{"compound": "83.7SiO₂·10.5Al₂O₃·5.8Ta₂O₅ glass", "method": "ML-DFT-HSE06", "remark": "a learned potential made the glass", "predicted E_gap (incl. tail states) [eV]": 5.24}
{"compound": "amorphous La43Si32Pd17Ti8 oxide", "method": "ML-DFT-r2SCAN", "remark": "a learned potential made the glass", "predicted E_gap (incl. tail states) [eV]": 3.18}
{"compound": "amorphous Si47Mg32Sr21 oxide", "method": "ML-DFT-r2SCAN", "remark": "a learned potential made the glass", "predicted E_gap (incl. tail states) [eV]": 4.29}
{"compound": "Ge₄₈Si₆S₄₆ glass", "method": "ML-DFT-HSE06", "remark": "a learned potential made the glass", "predicted band gap excluding tail states [eV]": 1.95}
{"compound": "amorphous Al66Se34 oxide", "method": "ML-DFT-HSE06", "remark": "a learned potential made the glass", "predicted E_gap (incl. tail states) [eV]": 4.71}
{"compound": "51.7Al₂O₃·17.8La₂O₃·30.5GeO₂ glass", "method": "ML-DFT-r2SCAN", "remark": "a learned potential made the glass", "predicted E_gap (incl. tail states) [eV]": 4.04}
{"compound": "Ga₆Si₃Se₈₀S₁₁ glass", "method": "ML-DFT-HSE06", "remark": "a learned potential made the glass", "predicted band gap excluding tail states [eV]": 2.11}
{"compound": "Ga₄₂Ge₂₃Te₁₅Se₂₀ glass", "method": "ML-r²SCAN+D3", "remark": "a learned potential made the glass", "predicted band gap excluding tail states [eV]": 1.49}